Surrogate-model predictions

## diamond cubic Si (space group Fd3̄m), Co interstitial paired with the N interstitial
estimated HSE results
binding energy Eb (positive means attraction) for (Coᵢ–Nᵢ)• from Coᵢ• + Nᵢ×: 0.89 eV

## alpha-Al₂O₃, Cl interstitial paired with the H interstitial
ML-HSE results
binding energy Eb (positive means attraction) for (Clᵢ–Hᵢ)••• from Clᵢ•• + Hᵢ•: -0.2 eV

## monoclinic HfO₂, Cu replacing Hf paired with Sc replacing Hf
ML-predicted HSE results
remark: shallow levels aren't counted
trap level Et − Ev (0/1-): 0.85 eV

## 4H-SiC, B replacing C paired with F replacing Si
ML-estimated HSE results
binding energy Eb (positive means attraction) for (B_C–F_Si)•• from B_C× + F_Si••: 3.15 eV